Predictions of a model fitted to DFT for known or invented materials (not calculations):

BiHo3 in P-6m2 by ML-r2SCAN+rVV10 (remark: 4f levels left out) => estimated Eg 0.00 eV